Machine-learning estimates, not calculations

{"compound": "ScB12(100) deposited on TbMg(110)", "method": "ML-estimated r²SCAN+rVV10", "work of separation (WoS) [J m⁻²]": 3.13}
{"compound": "Au(110) deposited on CaCd2Sb2(10-11)", "method": "ML-estimated r²SCAN+rVV10", "remark": "this method failed a lab check: work of separation", "work of separation (WoS) [J m⁻²]": 1.41}
{"compound": "Ti3SiC2(0001) deposited on ThNi2(10-11)", "method": "ML-estimated r²SCAN+rVV10", "work of separation (WoS) [J m⁻²]": 3.78}
{"compound": "MnBi(10-10) deposited on cubic NbN(100)", "method": "ML-estimated r²SCAN+rVV10", "work of separation (WoS) [J m⁻²]": 0.84}
{"compound": "YGa2(0001) deposited on Sb2Te(0001)", "method": "ML-estimated r²SCAN+rVV10", "work of separation (WoS) [J m⁻²]": 2.12}
{"compound": "Cmcm TaB(010) on Pm-3m LaCd(110)", "method": "ML-estimated r²SCAN+rVV10", "work of separation (WoS) [J m⁻²]": 3.39}
{"compound": "Pm-3m TiIr3(111) on I4/mmm Sr2ZnN2(001)", "method": "ML-estimated r²SCAN+rVV10", "remark": "this method failed a lab check: work of separation", "work of separation (WoS) [J m⁻²]": 1.2}
{"compound": "P4/nmm SrHCl(001) on F-43m InSb(100)", "method": "ML-estimated r²SCAN+rVV10", "work of separation (WoS) [J m⁻²]": 0.2}
{"compound": "ErAs(100) deposited on Bi2TeO5(100)", "method": "ML-estimated r²SCAN+rVV10", "remark": "this method failed a lab check: work of separation", "work of separation (WoS) [J m⁻²]": 0.95}
{"compound": "GaF3(10-14) deposited on Cs2PtCl6(100)", "method": "ML-estimated r²SCAN+rVV10", "work of separation (WoS) [J m⁻²]": 0.33}
{"compound": "Mo2C(111) deposited on Pb(100)", "method": "ML-estimated r²SCAN+rVV10", "work of separation (WoS) [J m⁻²]": 2.2}
{"compound": "Ta2C(01-11) deposited on cubic CdS(100)", "method": "ML-estimated r²SCAN+rVV10", "remark": "this method failed a lab check: work of separation", "work of separation (WoS) [J m⁻²]": 2.41}
{"compound": "C2/m HgCdO2(11-1) on Fm-3m RbBr(100)", "method": "ML-estimated r²SCAN+rVV10", "work of separation (WoS) [J m⁻²]": 0.44}
{"compound": "Fm-3m Cu(110) on Pnma NiGe(101)", "method": "ML-estimated r²SCAN+rVV10", "work of separation (WoS) [J m⁻²]": 3.18}
{"compound": "AlO2H(100) deposited on Ba3TiS5(001)", "method": "ML-estimated r²SCAN+rVV10", "work of separation (WoS) [J m⁻²]": 0.7}
{"compound": "FeAs2(010) deposited on BiO2(100)", "method": "ML-estimated r²SCAN+rVV10", "work of separation (WoS) [J m⁻²]": 1.5}